Surrogate-model predictions for known or invented materials (not calculations):

Compound; Symmetry; Functional; Result
Ru4Rh3; P-3m1; ML-r2SCAN; localised surface plasmon Q factor (−ε_1/ε_2) for 633 nm light 0.55
Y10Ti2Si2AgRh8; Pmmn, no. 59; ML-r2SCAN; interband ε_2 at 1.25 eV 28.3